These calculated values have been blurred a little, so none is exact.

Approximate r²SCAN+rVV10 with HSE06 band edges | a PtSeS/WSi2N4 van der Waals heterostructure | electron barrier from WSi2N4 into PtSeS | -1.5 eV
Going by approximate DFT-r2SCAN, the impurity segregation energy (interface minus bulk In0.5Ga0.5As) for Mg in place of Al, Ga or In at the interface of In0.5Al0.5As on In0.5Ga0.5As(001) (0.72×10¹⁴ per cm²) should be about 0.06 eV.
In the case of an oxygen-for-nitrogen substitution next to a germanium-for-aluminum substitution in wurtzite aluminum nitride, the metastable acceptor ionization energy (0/1−) from approximate DFT-r2SCAN is about 4.95 eV.
[approximate PBE0] The binding energy E_b (energy cost of separating the pair) for N_{O}^•• + Ti_{Hf}^× -> (N_{O}–Ti_{Hf})^•• for N on O's site next to Ti on Hf's site in HfSiO4 (I41/amd) is 1.0 eV.
Approximate DFT-r2SCAN predicts the binding energy E_b (energy cost of separating the pair) for Zn_{Al}^× + Zn_{Al}^× -> (Zn_{Al}–Zn_{Al})^× for a zinc-for-aluminum substitution next to a zinc-for-aluminum substitution in α-alumina (R-3c, No. 167) to be -0.22 eV.
Based on approximate DFT-r2SCAN, the upper bound on the migration barrier in the (0 1 0) plane for Ta migration by the interstitial mechanism in HfO2 (P21/c, monoclinic, charge +5) is estimated at about 2.96 eV.
Method: approximate r²SCAN+rVV10; property: ideal work of separation; structure: Co(0001) bonded to GaPO4(01−12) (remark: this method failed a lab check: a work of adhesion's change between two substrates); value: about 1.40 J/m2.
The entry for the hydrogen interstitial next to a vanadium-for-silicon substitution in 4H-silicon carbide records the approximate DFT-HSE06 donor ionization energy (1+/0) as 2.05 eV.
The approximate DFT-HSE06 result for the binding energy E_b (energy cost of separating the pair) for Fermi level at the conduction band minimum of a phosphorus-for-tellurium substitution next to a gallium-for-cadmium substitution in cubic cadmium telluride is about 0.67 eV.
Modelling the hydrogen interstitial next to a niobium-for-molybdenum substitution in 2H-molybdenum disulfide (P63/mmc, No. 194) with approximate DFT-HSE06, one finds that the binding energy E_b (energy cost of separating the pair) for neutral defects is 1.75 eV.
Approximate DFT-r2SCAN puts the grain-boundary segregation free energy ΔG_seg for Mo-doped Pt at 700 K at about 0.1 eV.
Evaluating the mean segregation energy ΔE_seg per point defect for a Σ9(221) grain boundary in Cu with C in hole 1 and C in hole 3 and O for its roomy atom with approximate DFT-r2SCAN gives -0.7 eV.
